Machine-learning estimates, not calculations

* Hf0.5Zr0.5O2 in hafnia's polar orthorhombic form, with Hf and Zr in alternate (001) planes, C substituting for Zr directly beside Be at a site normally held by Hf: estimated HSE06 binding energy with the Fermi level at mid-gap 0.73 eV
* 4H-SiC in P63mc, complex of the Ga-on-C substitution and Be at a site normally held by Si at nearest-neighbour separation: estimated HSE06 binding energy evaluated at the conduction band's bottom -0.84 eV
* In0.5Ga0.5As, with In and Ga in alternate (001) planes (the real alloy is mostly random), nearest-neighbour pair of Te on the As sublattice and the Al-on-In substitution: ML-HSE06 binding energy of the complex formed via Al_In(0) + Te_As(+1) → Al_In–Te_As(+1) -0.04 eV
* alpha-aluminium oxide in R3̄c, complex of the vanadium interstitial and a B dopant on an Al site: ML-DFT-HSE06 binding energy (positive if they attract) (B_Al(-2) + vanadium_i(-1) → B_Al–vanadium_i(-3)) 2.35 eV
* monoclinic HfO2, interstitial Cr atom and one Co atom in an interstitial position side by side: ML-HSE06 binding energy (attraction positive) for Co_i(+3) + Cr_i(+3) → Co_i–Cr_i(+6) -1.51 eV
* zinc-blende CdTe, phosphorus on the tellurium site beside an Ag_Cd substitution: ML-estimated HSE06 binding energy of the -1 complex 0.11 eV
* zinc-blende AlAs, single B atom replacing Al directly beside Si substituting for Al: surrogate HSE06 binding energy in the neutral charge state -0.01 eV
* c-Si, one Ni atom in an interstitial position adjacent to an interstitial H atom: surrogate HSE06 binding energy (positive if they attract) (between neutral defects) 0.45 eV
* rhombohedral LaAlO3 in R-3c, nearest-neighbor pair of Ta on the La site and P on the Al site: estimated HSE06 neutral-state association energy 0.63 eV
* monoclinic ZrO2 in P21/c, 1NN complex of the Li interstitial with substitutional Sc on the Zr site: estimated HSE06 defect-pair binding energy for Sc_Zr(-1) + Li_i(+1) → Sc_Zr–Li_i(0) 0.48 eV
* zinc-blende GaSb in F-43m, O in place of one Sb atom beside a Hf_Ga substitution: ML-HSE06 neutral binding energy 1.37 eV
* zinc-blende SiGe, one Bi atom in place of a host Ge atom next to one Li atom in an interstitial position, an ordered alloy: surrogate HSE06 complex binding energy for total charge +2 -0.27 eV
* litharge-type SnO, C_i defect in the first coordination shell of an interstitial H atom: ML-HSE06 Fermi-level-dependent binding energy at the valence band's top 0.06 eV
* zinc-blende GaP in F-43m, As on P's site next to Li on Ga's site: ML-estimated HSE06 binding energy, neutral complex from neutral partners 0.53 eV
* α-quartz SiO2, O vacancy immediately neighbouring the Cr_i defect: ML-HSE06 binding energy (positive if they attract) (Fermi level at the valence band's top) -2.39 eV
* tetragonal SrTiO3, Cl on O's site next to Mg on Ti's site: ML-estimated HSE06 binding energy when E_F lies at the conduction band's bottom 0.26 eV
* hexagonal La2O3, Sr on the La site beside Mn replacing a La atom: ML-HSE06 binding energy with pair and constituents neutral 1.46 eV
* zinc-blende InP, Cd substituting for In immediately neighbouring substitutional Cu on the In site: estimated HSE06 fixed-charge binding energy for Cd_In(-1) + Cu_In(0) → Cd_In–Cu_In(-1) 0.15 eV
* β-Ga2O3, carbon on the gallium site paired with a missing gallium atom: estimated HSE06 association energy for C_Ga(+1) + v_Ga(-2) → C_Ga–v_Ga(-1) 1.77 eV
* β-Si3N4, substitutional Na on the Si sublattice paired with Ti on the Si site: ML-HSE06 binding energy associated with Na_Si(-3) + Ti_Si(-1) → Na_Si–Ti_Si(-4) -1.38 eV
* anatase TiO2, interstitial chromium paired with a nitrogen interstitial: ML-predicted HSE06 binding energy (positive if they attract) (Fermi level at mid-gap) -0.17 eV
* C-type Y2O3, interstitial Mn with a single Si atom replacing Y as its nearest neighbour: surrogate HSE06 energy lowering upon pairing, Si_Y(-1) + Mn_i(0) → Si_Y–Mn_i(-1) 1.44 eV
* rutile GeO2 in P42/mnm, Sb on Ge's site next to interstitial Ni: ML-HSE06 binding energy (positive if they attract) (Fermi level at mid-gap) -0.48 eV
* crystalline InGaZnO4, with Ga and Zn ordered in rows, one Ba atom in place of a host Zn atom next to an interstitial Li atom: ML-HSE06 binding energy (positive if they attract) (Ba_Zn(0) + Li_i(+1) → Ba_Zn–Li_i(+1)) 0.19 eV